formula  space group  functional  double refraction
triclinic Li$_{3}$Bi$_{12}$PSe$_{17}$S$_{5}$  P$\bar{1}$  ML-r2SCAN, of the electrons alone, at long wavelengths  0.38